Within ML-r2SCAN+rVV10, BaRhSb (#187) is found to have a CIE 1976 lightness of 74.7.